Machine-learning estimates, not calculations

When Nb on Ti's site next to Se on O's site in anatase TiO2 is calculated with ML-predicted HSE06 (remark: shallow levels aren't counted), the transition level above valence band (+8/+7) is 0.44 eV.